Task: estimate the ML-r²SCAN result for V5Si3 in contact with β-Ga2O3(001).
Answer: interface energy 1.30 J/m²

Q: What does ML-r²SCAN give for amorphous Si0.88Sc0.12O1.14N0.54 (remark: a learned potential made the glass)?
A: The formation energy is -2.31 eV/atom.

Task: estimate the ML-HSE06 + spin-orbit coupling result for In0.5625Al0.4375As0.4375Sb0.5625/InAs on GaAs(001) (remark: this method failed a lab check).
Answer: electron barrier from the first layer into the second -0.62 eV

Task: estimate the ML-r2SCAN+rVV10 result for a (0001) slab of Ca2GdO3 (P-3m1, no. 164).
Answer: surface energy 1.19 J/m2

Q: What does ML-r²SCAN give for Ba2HfMn3H8O14 (P-1, no. 2)?
A: The mean electron effective mass is 5.4 m_e.

Q: What does ML-r2SCAN+rVV10 give for amorphous Ga21Sb16Te63 (remark: a learned potential made the glass)?
A: The formation energy is -0.15 eV/atom.

Task: estimate the ML-r2SCAN+U result for CaCu3(P2O7)2 (P21/c, no. 14) (remark: without LO-TO splitting).
Answer: highest zone-center phonon frequency 1227 cm-1

Q: What does ML-r2SCAN+rVV10 give for the 1L arsenene/Zr(0001) interface?
A: The unrelaxed work of separation is 4.05 J/m².

Q: What does ML-r²SCAN give for amorphous SiO2-CaO-P2O5 (molar ratio 64.2:28.9:7) (remark: a learned potential made the glass)?
A: The static dielectric constant is 6.16.

Task: estimate the ML model of a dielectric-dependent hybrid + spin-orbit coupling result for the β-Al0.75Ga1.25O3–β-Al1.5Ga0.5O3 heterointerface (substrate: β-AlIn0.25Ga0.75O3(−201)) (remark: this method failed a lab check).
Answer: electron barrier from the first layer into the second 0.64 eV

Q: What does ML-r²SCAN give for Mo4TiYAs2 (P2/m, no. 10)?
A: The bulk modulus is 169 GPa.

Q: What does ML-r²SCAN give for Ge at infinite dilution in A15 wolfram?
A: The heat of solution from its element is 0.83 eV.